# Values estimated by a neural network

Formula  Symmetry  Case  Theory  Remark  Result
Li2Y2FeS5  P3m1  (11-20) surface  ML-DFT (r2SCAN)  -  ionization potential 4.49 eV
Na2AgAs  Cmcm  at 300 K  ML-r²SCAN+rVV10  -  κL (isotopically pure) 1.74 W/(m·K)
monolayer WSSe (Se side down) on Ti2CCl2  -  -  ML-r²SCAN+rVV10 with HSE06 band edges  this method failed a lab check  n-type Schottky barrier 1.45 eV
Ca4Nb2O9  P-3c1  -  ML-G0W0 with spin-orbit coupling  -  estimated band gap Eg 6.32 eV
Ni2CdZnSeTe3  R3m  -  ML-hybrid DFT (HSE06)  -  estimated band gap Eg 0.23 eV
LaGa0.25Sc0.75O3/LaGa0.5In0.5O3 on SrTiO3(001)  -  -  an ML model of a dielectric-dependent hybrid with spin–orbit coupling  this method failed a lab check  valence band offset ΔEv (positive if lower in LaGa0.5In0.5O3) 0.05 eV
rhombohedral magnesium titanate (01-12) deposited on rhombohedral LiRhO2(10-14)  -  -  ML-r²SCAN+rVV10  this method failed a lab check  interfacial work of separation 2.53 J/m2
Ge2MoO7  P21/c  Ge self-interstitial, at the chemical potential limit most favorable to the defect  ML-r²SCAN with HSE06 band edges  further charges may be stable  ΔHf (EF = E_VBM + Eg/2) -0.53 eV
Pb5ZrTi4O15 (PZT 20/80)  Cmm2  O vacancy, at the chemical potential limit most favorable to the defect  ML-r²SCAN with HSE06 band edges  further charges may be stable  ΔHf (EF = E_VBM + Eg/2) 1.06 eV
WSb/a-SiO2  -  -  ML-DFT (r2SCAN)  a learned potential made the glass  unrelaxed W_sep 0.04 J/m2
Sr2GaNbO6  I4/m  (100) surface, from the bulk band edges  ML-hybrid DFT (HSE06)  -  ionization potential 7.59 eV
Ag(111) on ZnAl2O4(001) (spinel structure)  -  -  ML-r²SCAN+rVV10 with HSE06 band edges  -  n-type Schottky barrier 2.54 eV
Ti6Mn9Cu5Se2N3  F-43m  -  ML-r²SCAN+rVV10, from the Fermi surface  -  average plasma frequency 1.48 eV
Hf18.5Zr9.8Sc5.5Ta2.5O48.4N15.3 glass  -  -  ML-r²SCAN+rVV10  a learned potential made the glass  formation energy per atom (E_form) -3.18 eV atom⁻¹
junction between InAlAs (In content 50%) and InGaAs (In content 56.25%) (substrate: GaAs(001))  -  -  ML-HSE06 with spin–orbit coupling  this method failed a lab check  valence band offset ΔEv (positive if lower in In0.5625Ga0.4375As) -0.31 eV
K2MgTe2  Cmc21  -  ML-r²SCAN+rVV10, without spin-orbit coupling, over all directions  -  conduction-band effective mass 0.256 m_0